In place of calculations or measurements, all entries below give a machine-learned model's estimate of what the named method would yield. Some random noise has been added.

Within surrogate HSE06, the pair dissociation energy (energy needed to split the neutral pair into isolated neutral defects) for the first-neighbour pair formed by Fe substituting for Ga and the C_Ga substitutional defect in zinc-blende GaSb comes to 0.32 eV.
Q: What is the surrogate HSE06 defect-defect binding energy for the nearest-neighbour pair of interstitial C and Li at a site normally held by Si in SiGe (F-43m) (remark: all defects neutral)? A: about 1.8 eV.
Going by surrogate HSE06, the binding energy (cost of moving the two defects far apart, all species neutral) for the nearest-neighbour pair of Be on the Ge sublattice and one Ca atom in place of a host Ge atom in SiGe should be 1.22 eV.
Entry for a defect pair in zinc-blende ZnTe with the B interstitial next to a single N atom replacing Te: surrogate HSE06 neutral complex binding energy = 4.6 eV.
[surrogate HSE06] The binding energy (cost of moving the two defects far apart, all species neutral) for the nearest-neighbour configuration of vanadium on the La sublattice and Cd at a site normally held by La in La2O3 (P-3m1) is 4.51 eV.
